| Crystal | Functional | Remark | Result |
|---|---|---|---|
| a-Si0.55Al0.29Y0.16O1.62N0.103 | ML-r²SCAN | a learned potential made the glass | predicted band gap Eg including band-tail states 4.1 eV |
| a-Ge30Sb3Te67 | ML-HSE | a learned potential made the glass | predicted band gap excluding tail states 1.2 eV |
| amorphous Si62Al38 oxynitride with 33% N | ML-r²SCAN | a learned potential made the glass | predicted band gap Eg including band-tail states 3.6 eV |
| a-Sb27Ge24Se33Te16 | ML-HSE | a learned potential made the glass | predicted band gap excluding tail states 1.5 eV |
| amorphous 56.2Al2O3-43.8GeO2 (mol%) | ML-HSE | a learned potential made the glass | predicted band gap Eg including band-tail states 4.9 eV |
| amorphous As30Si14Ga17Te35Se4 | ML-HSE | a learned potential made the glass | predicted band gap excluding tail states 1.7 eV |
| amorphous Si11Se66Te23 | ML-HSE | a learned potential made the glass | predicted band gap excluding tail states 1.9 eV |
| amorphous 36.1Al2O3-31.9Ta2O5-31.9SiO2 (mol%) | ML-HSE | a learned potential made the glass | predicted band gap Eg including band-tail states 4.9 eV |
| a-Y0.4Si0.38Ta0.22O1.077N0.555 | ML-HSE | a learned potential made the glass | predicted band gap Eg including band-tail states 3.8 eV |
| amorphous Ge20Se68Te12 | ML-r2SCAN+D3 | a learned potential made the glass | predicted band gap excluding tail states 1.6 eV |
| a-Ge38Sb12Se26Te24 | ML-r2SCAN+D3 | a learned potential made the glass | predicted band gap excluding tail states 1.1 eV |
| amorphous 75.4Al2O3-24.6SiO2 (mol%) | ML-HSE | a learned potential made the glass | predicted band gap Eg including band-tail states 5.3 eV |
| a-Si23Te77 | ML-HSE | a learned potential made the glass | predicted band gap excluding tail states 1.6 eV |
| a-Ge24Sb6Si9Te47S14 | ML-r2SCAN+D3 | a learned potential made the glass | predicted band gap excluding tail states 1.2 eV |
| a-Ge16Si12Ga56S16 | ML-r2SCAN+D3 | a learned potential made the glass | predicted band gap excluding tail states 1.6 eV |
| amorphous silicon titanium oxynitride (Ti/(Si+Ti) = 0.03, N/(N+O) = 0.05) | ML-r²SCAN | a learned potential made the glass | predicted band gap Eg including band-tail states 3.4 eV |
| a-Si21Te27Sb6S46 | ML-HSE | a learned potential made the glass | predicted band gap excluding tail states 2.2 eV |
| amorphous Al66Si34 oxynitride with 40% N | ML-r²SCAN | a learned potential made the glass | predicted band gap Eg including band-tail states 3.2 eV |
| amorphous Si79Mg21 oxynitride with 34% N | ML-r²SCAN | a learned potential made the glass | predicted band gap Eg including band-tail states 3.5 eV |
| a-Ge33Sb12S40Te15 | ML-HSE | a learned potential made the glass | predicted band gap excluding tail states 1.8 eV |
| a-Si0.53Ta0.35Sr0.12O1.182N0.582 | ML-HSE | a learned potential made the glass | predicted band gap Eg including band-tail states 3.5 eV |
| a-SnO1.53N0.313 | ML-HSE | a learned potential made the glass | predicted band gap Eg including band-tail states 2.6 eV |
| amorphous 29Al2O3-42.6SiO2-28.4TiO2 (mol%) | ML-r²SCAN | a learned potential made the glass | predicted band gap Eg including band-tail states 3.1 eV |
| amorphous 63.5SiO2-24.3MgO-5.8Ta2O5-6.3TiO2 (mol%) | ML-r²SCAN | a learned potential made the glass | predicted band gap Eg including band-tail states 3.4 eV |
| a-Si0.68Ti0.25Y0.07O1.821N0.096 | ML-HSE | a learned potential made the glass | predicted band gap Eg including band-tail states 4.0 eV |
| a-Ga19Si4Te56S21 | ML-r2SCAN+D3 | a learned potential made the glass | predicted band gap excluding tail states 1.1 eV |
| a-Ge31Se22Te40S7 | ML-r2SCAN+D3 | a learned potential made the glass | predicted band gap excluding tail states 1.1 eV |
| a-Sb24Ge17Ga4Se55 | ML-r2SCAN+D3 | a learned potential made the glass | predicted band gap excluding tail states 1.5 eV |
| a-Ga12Se88 | ML-HSE | a learned potential made the glass | predicted band gap excluding tail states 1.9 eV |
| a-Si0.47Y0.44Sc0.09O1.116N0.413 | ML-HSE | a learned potential made the glass | predicted band gap Eg including band-tail states 4.4 eV |
| a-As24Si17S59 | ML-r2SCAN+D3 | a learned potential made the glass | predicted band gap excluding tail states 2.4 eV |
| amorphous 96SiO2-4MgO (mol%) | ML-r²SCAN | a learned potential made the glass | predicted band gap Eg including band-tail states 5.0 eV |